Surrogate-model predictions

When the Mn interstitial [+2] in Al2O3 (corundum) is calculated with estimated r2SCAN, the rate-limiting migration barrier is 3.51 eV.
When the 1NN complex of the Ni_i defect with the Hf_i defect in monoclinic HfO2 [P21/c] is calculated with ML-predicted HSE06 (remark: shallow levels aren't counted), the ε(+5/+4) above the valence band maximum is 2.01 eV.
When a H_i interstitial beside a P_O substitution in β-Ga2O3 is calculated with estimated HSE06 (remark: shallow levels aren't counted), the ε(+4/+2) above the valence band maximum is 1.51 eV.
When one N atom in place of a host Si atom and an extra Cr atom between lattice sites side by side in diamond cubic Si is calculated with estimated HSE06, the binding energy (positive if they attract) (N_Si(-1) + Cr_i(+1) → N_Si–Cr_i(0)) is 1.89 eV.
When the nearest-neighbour pair of the C vacancy and the Sr-on-C substitution in 4H-SiC is calculated with ML-estimated HSE06 (remark: shallow levels aren't counted), the CBM-referenced depth of ε(+2/+1) is 2.1 eV.